Ba2GeTe4 in Ama2
functional: ML-r²SCAN+rVV10 and r²SCAN
integrated intensity of the strongest infrared absorption band: 166 km/mol

K2PtO3 in Pm
functional: ML-r²SCAN+rVV10 and r²SCAN
integrated intensity of the strongest infrared absorption band: 777 km/mol

LaSCl (lanthanum sulfide chloride) in Pnma, #62
functional: ML-r²SCAN+rVV10 and r²SCAN
integrated intensity of the strongest infrared absorption band: 333 km/mol

ScYGe2O7 in C2, #5
functional: ML-r2SCAN
integrated intensity of the strongest infrared absorption band: 1534 km/mol

BaBi2Te4 in Pnma
functional: ML-r²SCAN+rVV10 and r²SCAN
integrated intensity of the strongest infrared absorption band: 565 km/mol

NaCa2YbF8 (sodium calcium ytterbium fluoride) in Fddd, #70
functional: ML-r²SCAN and HSE06
integrated intensity of the strongest infrared absorption band: 627 km/mol

inverse perovskite Sr3GeO in Pnma, #62
functional: ML-r²SCAN+rVV10 and r²SCAN
integrated intensity of the strongest infrared absorption band: 632 km/mol

AcY3Hf2O10 (actinium yttrium hafnium oxide) in Cmmm, #65
functional: ML-r2SCAN
integrated intensity of the strongest infrared absorption band: 2938 km/mol

NaAlF4 (sodium tetrafluoroaluminate) in P21/c, #14
functional: ML-r²SCAN+U and HSE06
integrated intensity of the strongest infrared absorption band: 271 km/mol

Fe2AlVO6 (iron aluminum vanadium oxide) in C2/c, #15
functional: ML-r²SCAN+U and HSE06
integrated intensity of the strongest infrared absorption band: 1377 km/mol

RaZnFeF7 (radium zinc iron fluoride) in P21/c, #14
functional: ML-r²SCAN+U and HSE06
integrated intensity of the strongest infrared absorption band: 372 km/mol

SnMnOC in Pca21, #29
functional: ML-r²SCAN+U and HSE06
integrated intensity of the strongest infrared absorption band: 961 km/mol

Bi4Mn13Sb2Ge2O28 in C2/m, #12
functional: ML-r²SCAN+U and HSE06
integrated intensity of the strongest infrared absorption band: 2630 km/mol

SnAlSr2Si2O9F in P1, #1
functional: ML-r2SCAN
integrated intensity of the strongest infrared absorption band: 1286 km/mol

Mo2V3AlCsO15 in C2, #5
functional: ML-r2SCAN
integrated intensity of the strongest infrared absorption band: 5175 km/mol

MnFe3Te5 (manganese iron telluride) in Cmcm, #63
functional: ML-r²SCAN+U and HSE06
integrated intensity of the strongest infrared absorption band: 375 km/mol